## Li2CdSnSe4 [Pmn21]
ML-r²SCAN results
static dielectric constant ε_0: 8

## monoclinic LiBaLuS3 [Pm, monoclinic]
ML-r²SCAN results
electron band mass: 0.5 mₑ